Approximate values: calculated results with some random noise added.

The (-2/-3) charge transition level above the VBM that approximate DFT-r2SCAN assigns to an O vacancy defect paired with a substitutional Al impurity at the Si site (VO–AlSi) in HfSiO4 (#141) is about 6.35 eV.
For a substitutional C impurity at the Al site paired with a substitutional C impurity at the Al site (CAl–CAl) in sapphire (Al2O3) (remark: C_Al–C_Al(-4) may not be converged), the (-2/-4) charge transition level above the VBM at the approximate PBE0 level of theory is 6.81 eV.
Turning to a substitutional W impurity at the Hf site paired with a substitutional La impurity at the Hf site (WHf–LaHf) in monoclinic HfO2, the approximate PBE0 (-1/-2) charge transition level above the VBM amounts to about 5.00 eV.
Modelling a S vacancy defect paired with a substitutional P impurity at the S site (VS–PS) in molybdenite (MoS2) (#194) (remark: P_S–v_S(-2) has its parts in two layers; P_S–v_S(-3) has its parts in two layers) with approximate DFT-HSE06, one finds that the (-2/-3) charge transition level above the VBM is about 1.5 eV.
Approximate DFT-HSE06 | F on O's site next to Ti on Hf's site in monoclinic HfO2 (P21/c) | (+1/0) charge transition level above the VBM | about 3.44 eV
The entry for Sn on Ga's site next to Zn on Ga's site in β-Ga2O3 (C2/m) records the approximate DFT-HSE06 (+1/0) charge transition level above the VBM as 0.7 eV.
Approximate PBE0 predicts the (-3/-4) charge transition level above the VBM for a Ga vacancy defect paired with a substitutional N impurity at the O site (VGa–NO) in beta-Ga2O3 (#12) (remark: N_O–v_Ga(-4) may not be converged; N_O–v_Ga can rearrange into a lower defect) to be about 4.17 eV.
For reference, the approximate PBE0 (-2/-3) charge transition level above the VBM for an interstitial H atom paired with a substitutional Ta impurity at the Hf site (H_i–Ta_Hf) in ferroelectric orthorhombic HfO2 is 5.51 eV.
[approximate DFT-HSE06] The (+4/+2) charge transition level above the VBM for a substitutional Ti impurity at the Hf site paired with a substitutional C impurity at the O site (TiHf–CO) in HfO2 (#29) (remark: the host may rearrange around C_O–Ti_Hf(+4)) is about 2.2 eV.
The short answer is that the approximate DFT-r2SCAN (+1/0) charge transition level above the VBM for an Y vacancy defect paired with a substitutional N impurity at the O site (VY–NO) in C-type Y2O3 is 1.7 eV.
Here the (-2/-3) charge transition level above the VBM for a vacancy of O next to a vacancy of Si in Si2N2O (Cmc21) (remark: v_O–v_Si(-3) may not be converged) is given by approximate DFT-HSE06 as 4.38 eV.
For Ca on Al's site in wurtzite AlN (P63mc), the (0/-1) charge transition level above the VBM expected from approximate DFT-r2SCAN is about 0.8 eV.
If you need the (+1/-1) charge transition level above the VBM for an O vacancy defect paired with a substitutional F impurity at the O site (VO–FO) in ZrSiO4 (#141), approximate PBE0 gives 6.0 eV.
Approximate PBE0 puts the (+1/-1) charge transition level above the VBM for a substitutional Si impurity at the Ge site paired with a substitutional As impurity at the Ge site (SiGe–AsGe) in rutile GeO2 (#136) at 3.89 eV.
With the approximate DFT-HSE06 functional, the (-3/-4) charge transition level above the VBM for an interstitial H atom paired with a N vacancy defect (H_i–v_N) in β-Si3N4 (remark: v_N–H_i(-4) may not be converged; at or just beyond a band edge in HSE06) works out to about 5.6 eV.
